Properties predicted by machine learning for possibly hypothetical materials (not calculations):

ML-r2SCAN with HSE06's shift predicts that zirconium-silver-tellurium-sulfur glass (28 at.% Zr, 19 at.% Ag, 35 at.% Te and 18 at.% S) (remark: a learned potential made the glass; this method failed a lab check) has an estimated optical band gap (Tauc) of 1.38 eV.